# Approximate values from a learned model for real and hypothetical materials

an ML model of a dielectric-dependent hybrid + SOC predicts that a β-(Al<sub>0.625</sub>Ga<sub>0.375</sub>)<sub>2</sub>O<sub>3</sub>/β-Al<sub>1.25</sub>In<sub>0.5</sub>Ga<sub>0.25</sub>O<sub>3</sub> heterostructure, (001) orientation, at the in-plane lattice constant of β-Ga<sub>2</sub>O<sub>3</sub> (remark: this method failed a lab check) has an electron barrier from β-Al<sub>1.25</sub>Ga<sub>0.75</sub>O<sub>3</sub> into β-Al<sub>1.25</sub>In<sub>0.5</sub>Ga<sub>0.25</sub>O<sub>3</sub> of -0.63 eV.

an ML model of a dielectric-dependent hybrid + SOC predicts that a β-AlGaO<sub>3</sub>/β-Al<sub>0.75</sub>In<sub>0.25</sub>GaO<sub>3</sub> heterostructure, (−201) orientation, at the in-plane lattice constant of β-Al<sub>0.5</sub>In<sub>0.25</sub>Ga<sub>1.25</sub>O<sub>3</sub> (remark: this method failed a lab check) has an electron barrier from β-AlGaO<sub>3</sub> into β-Al<sub>0.75</sub>In<sub>0.25</sub>GaO<sub>3</sub> of -0.26 eV.

an ML model of a dielectric-dependent hybrid + SOC predicts that a β-(In<sub>0.125</sub>Ga<sub>0.875</sub>)<sub>2</sub>O<sub>3</sub>/β-(Al<sub>0.75</sub>Ga<sub>0.25</sub>)<sub>2</sub>O<sub>3</sub> heterostructure, (−201) orientation, at the in-plane lattice constant of β-Ga<sub>2</sub>O<sub>3</sub> (remark: this method failed a lab check) has an electron barrier from β-In<sub>0.25</sub>Ga<sub>1.75</sub>O<sub>3</sub> into β-Al<sub>1.5</sub>Ga<sub>0.5</sub>O<sub>3</sub> of 1.24 eV.

an ML model of a dielectric-dependent hybrid + SOC gives a lead titanate/Sr<sub>0.5</sub>Pb<sub>0.5</sub>TiO<sub>3</sub> heterostructure, (001) orientation, at the in-plane lattice constant of LaScO<sub>3</sub> (remark: this method failed a lab check) an electron barrier from PbTiO<sub>3</sub> into Sr<sub>0.5</sub>Pb<sub>0.5</sub>TiO<sub>3</sub> of 0.12 eV.

an ML model of a dielectric-dependent hybrid + SOC predicts that a β-AlGaO<sub>3</sub>/β-Al<sub>0.5</sub>In<sub>0.25</sub>Ga<sub>1.25</sub>O<sub>3</sub> heterostructure, (010) orientation, at the in-plane lattice constant of β-AlIn<sub>0.5</sub>Ga<sub>0.5</sub>O<sub>3</sub> (remark: this method failed a lab check) has an electron barrier from β-AlGaO<sub>3</sub> into β-Al<sub>0.5</sub>In<sub>0.25</sub>Ga<sub>1.25</sub>O<sub>3</sub> of -0.80 eV.

an ML model of a dielectric-dependent hybrid + SOC gives a BaHf<sub>0.75</sub>Sn<sub>0.25</sub>O<sub>3</sub>/lead metastannate heterostructure, (001) orientation, at the in-plane lattice constant of PrScO<sub>3</sub> (remark: this method failed a lab check) an electron barrier from BaHf<sub>0.75</sub>Sn<sub>0.25</sub>O<sub>3</sub> into PbSnO<sub>3</sub> of -2.31 eV.

an ML model of a dielectric-dependent hybrid + SOC predicts that a sodium antimonate/KNb<sub>0.5</sub>Sb<sub>0.5</sub>O<sub>3</sub> heterostructure, (001) orientation, at the in-plane lattice constant of BiAlO<sub>3</sub> (remark: this method failed a lab check) has an electron barrier from NaSbO<sub>3</sub> into KNb<sub>0.5</sub>Sb<sub>0.5</sub>O<sub>3</sub> of 1.54 eV.

an ML model of a dielectric-dependent hybrid + SOC gives a β-(Al<sub>0.375</sub>Ga<sub>0.625</sub>)<sub>2</sub>O<sub>3</sub>/β-Al<sub>1.5</sub>In<sub>0.25</sub>Ga<sub>0.25</sub>O<sub>3</sub> heterostructure, (−201) orientation, at the in-plane lattice constant of β-AlGaO<sub>3</sub> (remark: this method failed a lab check) an electron barrier from β-Al<sub>0.75</sub>Ga<sub>1.25</sub>O<sub>3</sub> into β-Al<sub>1.5</sub>In<sub>0.25</sub>Ga<sub>0.25</sub>O<sub>3</sub> of 0.38 eV.

an ML model of a dielectric-dependent hybrid + SOC predicts that a β-(Al<sub>0.625</sub>Ga<sub>0.375</sub>)<sub>2</sub>O<sub>3</sub>/β-Al<sub>0.5</sub>In<sub>0.25</sub>Ga<sub>1.25</sub>O<sub>3</sub> heterostructure, (001) orientation, at the in-plane lattice constant of β-Al<sub>0.75</sub>Ga<sub>1.25</sub>O<sub>3</sub> (remark: this method failed a lab check) has an electron barrier from β-Al<sub>1.25</sub>Ga<sub>0.75</sub>O<sub>3</sub> into β-Al<sub>0.5</sub>In<sub>0.25</sub>Ga<sub>1.25</sub>O<sub>3</sub> of -1.01 eV.

an ML model of a dielectric-dependent hybrid + SOC gives SrSn0.75Ge0.25O3/KNbO3 on PbZr0.25Ti0.75O3(001) (remark: this method failed a lab check) an electron barrier from SrSn<sub>0.75</sub>Ge<sub>0.25</sub>O<sub>3</sub> into KNbO<sub>3</sub> of -0.66 eV.

an ML model of a dielectric-dependent hybrid + SOC predicts that β-In0.5Ga1.5O3/β-Al1.25In0.25Ga0.5O3 on β-Ga2O3(010) (remark: this method failed a lab check) has an electron barrier from β-In<sub>0.5</sub>Ga<sub>1.5</sub>O<sub>3</sub> into β-Al<sub>1.25</sub>In<sub>0.25</sub>Ga<sub>0.5</sub>O<sub>3</sub> of 1.26 eV.

an ML model of a dielectric-dependent hybrid + SOC gives a strontium zirconate/Ba<sub>0.5</sub>Pb<sub>0.5</sub>ZrO<sub>3</sub> heterostructure, (001) orientation, at the in-plane lattice constant of LaScO<sub>3</sub> (remark: this method failed a lab check) an electron barrier from SrZrO<sub>3</sub> into Ba<sub>0.5</sub>Pb<sub>0.5</sub>ZrO<sub>3</sub> of -0.75 eV.

an ML model of a dielectric-dependent hybrid + SOC gives a β-(Al<sub>0.75</sub>Ga<sub>0.25</sub>)<sub>2</sub>O<sub>3</sub>/β-(Al<sub>0.375</sub>Ga<sub>0.625</sub>)<sub>2</sub>O<sub>3</sub> heterostructure, (010) orientation, at the in-plane lattice constant of β-In<sub>0.25</sub>Ga<sub>1.75</sub>O<sub>3</sub> (remark: this method failed a lab check) an electron barrier from β-Al<sub>1.5</sub>Ga<sub>0.5</sub>O<sub>3</sub> into β-Al<sub>0.75</sub>Ga<sub>1.25</sub>O<sub>3</sub> of -0.67 eV.

an ML model of a dielectric-dependent hybrid + SOC gives a β-(In<sub>0.125</sub>Ga<sub>0.875</sub>)<sub>2</sub>O<sub>3</sub>/β-Al<sub>0.25</sub>In<sub>0.25</sub>Ga<sub>1.5</sub>O<sub>3</sub> heterostructure, (010) orientation, at the in-plane lattice constant of β-Al<sub>1.25</sub>Ga<sub>0.75</sub>O<sub>3</sub> (remark: this method failed a lab check) an electron barrier from β-In<sub>0.25</sub>Ga<sub>1.75</sub>O<sub>3</sub> into β-Al<sub>0.25</sub>In<sub>0.25</sub>Ga<sub>1.5</sub>O<sub>3</sub> of 0.25 eV.

an ML model of a dielectric-dependent hybrid + SOC predicts that a lanthanum indate/BaSn<sub>0.25</sub>Ti<sub>0.75</sub>O<sub>3</sub> heterostructure, (001) orientation, at the in-plane lattice constant of YLuO<sub>3</sub> (remark: this method failed a lab check) has an electron barrier from LaInO<sub>3</sub> into BaSn<sub>0.25</sub>Ti<sub>0.75</sub>O<sub>3</sub> of -1.60 eV.

an ML model of a dielectric-dependent hybrid + SOC predicts that La0.5Bi0.5LuO3/Ba0.5Pb0.5Sn0.5Ti0.5O3 on SrZrO3(001) (remark: this method failed a lab check) has an electron barrier from La<sub>0.5</sub>Bi<sub>0.5</sub>LuO<sub>3</sub> into Ba<sub>0.5</sub>Pb<sub>0.5</sub>Sn<sub>0.5</sub>Ti<sub>0.5</sub>O<sub>3</sub> of -0.66 eV.

an ML model of a dielectric-dependent hybrid + SOC gives NaTa0.5Nb0.5O3/BaGeO3 on PrScO3(001) (remark: this method failed a lab check) an electron barrier from NaTa<sub>0.5</sub>Nb<sub>0.5</sub>O<sub>3</sub> into BaGeO<sub>3</sub> of -1.61 eV.

an ML model of a dielectric-dependent hybrid + SOC gives PbZr0.25Ti0.75O3/KNb0.75Sb0.25O3 on La0.5Bi0.5LuO3(001) (remark: this method failed a lab check) an electron barrier from PbZr<sub>0.25</sub>Ti<sub>0.75</sub>O<sub>3</sub> into KNb<sub>0.75</sub>Sb<sub>0.25</sub>O<sub>3</sub> of -0.39 eV.

an ML model of a dielectric-dependent hybrid + SOC gives a PbZr<sub>0.25</sub>Sn<sub>0.75</sub>O<sub>3</sub>/SrZr<sub>0.5</sub>Sn<sub>0.5</sub>O<sub>3</sub> heterostructure, (001) orientation, at the in-plane lattice constant of PrScO<sub>3</sub> (remark: this method failed a lab check) an electron barrier from PbZr<sub>0.25</sub>Sn<sub>0.75</sub>O<sub>3</sub> into SrZr<sub>0.5</sub>Sn<sub>0.5</sub>O<sub>3</sub> of 2.16 eV.

an ML model of a dielectric-dependent hybrid + SOC predicts that a calcium titanate/strontium titanate heterostructure, (001) orientation, at the in-plane lattice constant of AgNbO<sub>3</sub> (remark: this method failed a lab check) has an electron barrier from CaTiO<sub>3</sub> into SrTiO<sub>3</sub> of -0.18 eV.

an ML model of a dielectric-dependent hybrid + SOC predicts that a lanthanum aluminate/sodium antimonate heterostructure, (001) orientation, at the in-plane lattice constant of SrTiO<sub>3</sub> (remark: this method failed a lab check) has an electron barrier from LaAlO<sub>3</sub> into NaSbO<sub>3</sub> of -2.82 eV.

an ML model of a dielectric-dependent hybrid + SOC predicts that a lead titanate/CaHf<sub>0.5</sub>Sn<sub>0.5</sub>O<sub>3</sub> heterostructure, (001) orientation, at the in-plane lattice constant of NaNbO<sub>3</sub> (remark: this method failed a lab check) has an electron barrier from PbTiO<sub>3</sub> into CaHf<sub>0.5</sub>Sn<sub>0.5</sub>O<sub>3</sub> of 2.81 eV.

an ML model of a dielectric-dependent hybrid + SOC gives Y0.5Bi0.5ScO3/YGa0.5In0.5O3 on NaTa0.5Sb0.5O3(001) (remark: this method failed a lab check) an electron barrier from Y<sub>0.5</sub>Bi<sub>0.5</sub>ScO<sub>3</sub> into YGa<sub>0.5</sub>In<sub>0.5</sub>O<sub>3</sub> of 0.24 eV.

an ML model of a dielectric-dependent hybrid + SOC predicts that a β-(Al<sub>0.125</sub>Ga<sub>0.875</sub>)<sub>2</sub>O<sub>3</sub>/β-Al<sub>0.75</sub>In<sub>0.5</sub>Ga<sub>0.75</sub>O<sub>3</sub> heterostructure, (001) orientation, at the in-plane lattice constant of β-AlGaO<sub>3</sub> (remark: this method failed a lab check) has an electron barrier from β-Al<sub>0.25</sub>Ga<sub>1.75</sub>O<sub>3</sub> into β-Al<sub>0.75</sub>In<sub>0.5</sub>Ga<sub>0.75</sub>O<sub>3</sub> of -0.26 eV.

an ML model of a dielectric-dependent hybrid + SOC gives SrGeO3/SrSnO3 on Ba0.5Ca0.5HfO3(001) (remark: this method failed a lab check) an electron barrier from SrGeO<sub>3</sub> into SrSnO<sub>3</sub> of 1.29 eV.

an ML model of a dielectric-dependent hybrid + SOC gives a SrHf<sub>0.25</sub>Sn<sub>0.75</sub>O<sub>3</sub>/potassium tantalate heterostructure, (001) orientation, at the in-plane lattice constant of YLuO<sub>3</sub> (remark: this method failed a lab check) an electron barrier from SrHf<sub>0.25</sub>Sn<sub>0.75</sub>O<sub>3</sub> into KTaO<sub>3</sub> of -1.12 eV.

an ML model of a dielectric-dependent hybrid + SOC predicts that a β-(Al<sub>0.375</sub>Ga<sub>0.625</sub>)<sub>2</sub>O<sub>3</sub>/β-Al<sub>1.5</sub>In<sub>0.25</sub>Ga<sub>0.25</sub>O<sub>3</sub> heterostructure, (010) orientation, at the in-plane lattice constant of β-In<sub>1.25</sub>Ga<sub>0.75</sub>O<sub>3</sub> (remark: this method failed a lab check) has an electron barrier from β-Al<sub>0.75</sub>Ga<sub>1.25</sub>O<sub>3</sub> into β-Al<sub>1.5</sub>In<sub>0.25</sub>Ga<sub>0.25</sub>O<sub>3</sub> of 0.27 eV.

an ML model of a dielectric-dependent hybrid + SOC predicts that a β-(Al<sub>0.375</sub>Ga<sub>0.625</sub>)<sub>2</sub>O<sub>3</sub>/β-Al<sub>0.25</sub>In<sub>0.5</sub>Ga<sub>1.25</sub>O<sub>3</sub> heterostructure, (001) orientation, at the in-plane lattice constant of β-Al<sub>1.25</sub>In<sub>0.5</sub>Ga<sub>0.25</sub>O<sub>3</sub> (remark: this method failed a lab check) has an electron barrier from β-Al<sub>0.75</sub>Ga<sub>1.25</sub>O<sub>3</sub> into β-Al<sub>0.25</sub>In<sub>0.5</sub>Ga<sub>1.25</sub>O<sub>3</sub> of -0.77 eV.

an ML model of a dielectric-dependent hybrid + SOC gives K0.5Ag0.5TaO3/PbTiO3 on PbTiO3(001) (remark: this method failed a lab check) an electron barrier from K<sub>0.5</sub>Ag<sub>0.5</sub>TaO<sub>3</sub> into PbTiO<sub>3</sub> of -0.23 eV.

an ML model of a dielectric-dependent hybrid + SOC gives a β-(In<sub>0.25</sub>Ga<sub>0.75</sub>)<sub>2</sub>O<sub>3</sub>/β-(Al<sub>0.125</sub>Ga<sub>0.875</sub>)<sub>2</sub>O<sub>3</sub> heterostructure, (010) orientation, at the in-plane lattice constant of β-Ga<sub>2</sub>O<sub>3</sub> (remark: this method failed a lab check) an electron barrier from β-In<sub>0.5</sub>Ga<sub>1.5</sub>O<sub>3</sub> into β-Al<sub>0.25</sub>Ga<sub>1.75</sub>O<sub>3</sub> of 0.75 eV.

an ML model of a dielectric-dependent hybrid + SOC gives a β-Al<sub>0.75</sub>In<sub>0.25</sub>GaO<sub>3</sub>/β-(Al<sub>0.75</sub>Ga<sub>0.25</sub>)<sub>2</sub>O<sub>3</sub> heterostructure, (−201) orientation, at the in-plane lattice constant of β-AlIn<sub>0.25</sub>Ga<sub>0.75</sub>O<sub>3</sub> (remark: this method failed a lab check) an electron barrier from β-Al<sub>0.75</sub>In<sub>0.25</sub>GaO<sub>3</sub> into β-Al<sub>1.5</sub>Ga<sub>0.5</sub>O<sub>3</sub> of 0.68 eV.

an ML model of a dielectric-dependent hybrid + SOC gives a lanthanum aluminate/CaSn<sub>0.75</sub>Ge<sub>0.25</sub>O<sub>3</sub> heterostructure, (001) orientation, at the in-plane lattice constant of BiAlO<sub>3</sub> (remark: this method failed a lab check) an electron barrier from LaAlO<sub>3</sub> into CaSn<sub>0.75</sub>Ge<sub>0.25</sub>O<sub>3</sub> of -1.12 eV.